crystal & symmetry & theory & remark & result \\
\hline
amorphous Si64Co25C11 (2.938 g/cc) & - & ML-r2SCAN+rVV10 & a learned potential made the glass & mean bond distance 2.125 Å \\
SrIn5Te3SeS3 & P-31m & ML-DD-r2SCANH with spin-orbit coupling & - & energy by which the lowest direct gap exceeds the band gap with the DD-r2SCANH functional 0.103 eV \\
SrZr3 & P6_3/mmc & ML-r2SCAN & - & σ_abs/V for a small spherical nanoparticle in water at λ = 400–700 nm 15.3 μm²/μm³ \\
orthorhombic CaAg(111)/tetragonal SnO2(110) & - & ML-r2SCAN+rVV10 with HSE06 band edges & this method failed a lab check & p-SBH 3.31 eV \\
zinc metatitanate & R-3 & ML-r2SCAN+U & - & vibrational free energy F_vib at T = 298 K 43 meV per atom \\
Rb9Na6Al3Ga2P10 & P2_1/c & ML-r2SCAN+rVV10 & - & mh* (∥ c) 3.0 mₑ \\
NaLi2PS4 & I-42m & ML-r2SCAN & - & mh* (∥ c) 2.06 mₑ \\
V4Rh6S7 & Fm-3m & ML-r2SCAN & - & vF,rms 1.87 ×10⁵ m/s \\